{"compound": "RhTa7Nb7ReO40", "space_group": "P1", "system": "(1-10) surface", "method": "ML-DFT-r2SCAN", "surface energy per unit area [J m-2]": 0.88}
{"compound": "ordered MnSe1.5S0.5", "space_group": "P-3m1", "system": "(01-13) slab", "method": "ML-r²SCAN+rVV10", "surface energy per unit area [J m-2]": 0.47}